Estimated by a model fitted to DFT

Formula  Space group  System  Functional  Migration barrier [eV]
3C-SiC  -  migration of the W interstitial, +4 charge state  surrogate r²SCAN  2.73
C54 TiSi2  -  F–vacancy pair moving on the Si sublattice  surrogate r²SCAN  1.19
aluminum nitride (AlN)  -  migration of the Y interstitial, +3 charge state  surrogate r²SCAN  1.72
polar orthorhombic HfO2  -  migration of the Br interstitial, +3 charge state  ML-estimated r²SCAN  1.67
gallium phosphide (GaP)  -  I–vacancy pair moving on the P sublattice, +3 charge state  ML-HSE06  2.85
orthorhombic YF3  -  migration of the As interstitial, +1 charge state  ML-estimated r²SCAN  1.02
LiTaO3  R3c  W migration by the interstitial mechanism, rhombohedral, charge +2  surrogate r²SCAN  2.3
InP  F-43m  I migration by the vacancy mechanism, zinc-blende, on P's site, paired with a vacancy of P, charge +1  estimated r²SCAN  2.55